Learned estimates of DFT results for real and hypothetical materials (not simulated directly):

* tetragonal Sr3GeO5 (#140), neutral O vacancy (VO), at the O-rich extreme: ML-r²SCAN ΔEf 4.4 eV
* W3O6(BO3)2 (P-3), neutral O vacancy, O-rich: ML-r²SCAN ΔEf 3.9 eV
* orthorhombic YNiSb2 (#63), neutral Ni vacancy (VNi), at the Ni-rich extreme: ML-r²SCAN ΔEf 0.5 eV
* orthorhombic Al7Zr18As12 (#51), neutral Al vacancy (VAl), at the Al-rich extreme: ML-GGA-PBEsol ΔEf 1.2 eV
* monoclinic YNb8Zn3Cu2 (#12), neutral Zn vacancy (VZn), at the Zn-rich extreme: ML-r²SCAN ΔEf 2.2 eV
* rhombohedral CrRh4Ga3 (#166), neutral Cr vacancy (VCr), at the Cr-rich extreme: ML-r²SCAN ΔEf 0.5 eV
* rhombohedral Mn7Cr4O16 (#166), neutral Mn vacancy (VMn), at the Mn-rich extreme: ML-r²SCAN ΔEf 3.6 eV
* cubic LaGe6 (#221), neutral Ge vacancy (VGe), at the Ge-rich extreme: ML-r²SCAN ΔEf -0.1 eV
* trigonal Hf3In2Ni3Ge9C (#143), neutral Hf vacancy (VHf), at the Hf-rich extreme: ML-r²SCAN ΔEf 3.2 eV
* monoclinic La2MgTeO6 (#12), neutral O vacancy (VO), at the O-rich extreme: ML-HSE ΔEf 3.7 eV
* monoclinic Ca2SiS3 (#9), neutral S vacancy (VS), at the S-rich extreme: ML-r²SCAN ΔEf 3.5 eV
* monoclinic P2Se3 (#14), neutral Se vacancy (VSe), at the Se-rich extreme: ML-r2SCAN+rVV10 ΔEf 1.1 eV
* monoclinic Ba6Pt3Au (#11), neutral Pt vacancy (VPt), at the Pt-rich extreme: ML-r²SCAN ΔEf 1.5 eV
* monoclinic FeTh5Se4 (#12), neutral Th vacancy (VTh), at the Th-rich extreme: ML-r²SCAN ΔEf 1.9 eV
* hexagonal SrLaSi4N7 (#186), neutral N vacancy (VN), at the N-rich extreme: ML-r²SCAN ΔEf 4.1 eV
* hexagonal Al3VGaAu8 (#186), neutral Au vacancy (Vac_Au), at the Au-rich extreme: ML-r²SCAN ΔEf 0.5 eV
* orthorhombic Hf2ZnC (#63), neutral Zn vacancy (VZn), at the Zn-rich extreme: ML-r²SCAN ΔEf 2.0 eV
* rhombohedral LuZr12C8O8 (#166), neutral O vacancy (VO), at the O-rich extreme: ML-r²SCAN ΔEf 5.8 eV
* orthorhombic Zr3NbZn2 (#63), neutral Zn vacancy (VZn), at the Zn-rich extreme: ML-r²SCAN ΔEf 2.1 eV
* tetragonal PtSb2S4 (#108), neutral Pt vacancy (VPt), at the Pt-rich extreme: ML-r2SCAN+rVV10 ΔEf 1.8 eV
* Ag3CoS4 (P-43m), neutral Ag vacancy, Ag-rich: ML-r²SCAN ΔEf 0.8 eV
* tetragonal ordered Mg0.75Cd0.25S (#139), neutral S vacancy (VS), at the S-rich extreme: ML-r2SCAN+rVV10 ΔEf 3.2 eV
* trigonal RbScHf2S6 (#162), neutral S vacancy (VS), at the S-rich extreme: ML-r²SCAN ΔEf 4.5 eV
* Fe2Al9 (P21/c), neutral Fe vacancy, Fe-rich: ML-r²SCAN ΔEf 2.1 eV
* cubic CdHf2S4 (#227), neutral S vacancy (VS), at the S-rich extreme: ML-r2SCAN+rVV10 ΔEf 3.8 eV
* tetragonal La2HfGa9 (#123), neutral Ga vacancy (VGa), at the Ga-rich extreme: ML-r²SCAN ΔEf 0.6 eV
* monoclinic Sr7Pb2Nb2N6 (#5), neutral N vacancy (VN), at the N-rich extreme: ML-r²SCAN ΔEf 3.1 eV
* orthorhombic Y4PdC2 (#63), neutral C vacancy (VC), at the C-rich extreme: ML-r²SCAN ΔEf 0.7 eV
* orthorhombic CaIrTe3 (#62), neutral Ca vacancy (VCa), at the Ca-rich extreme: ML-r²SCAN ΔEf 3.8 eV
* orthorhombic V3Ir2Pt (#74), neutral vanadium vacancy (Vac_V), at the V-rich extreme: ML-r²SCAN ΔEf 2.7 eV
* Rb2Si3O7 (P63/mmc), neutral Si vacancy, Si-rich: ML-r2SCAN+U ΔEf 13.1 eV
* TiGeO2 (P63/mmc), neutral O vacancy, O-rich: ML-r2SCAN+U ΔEf 4.6 eV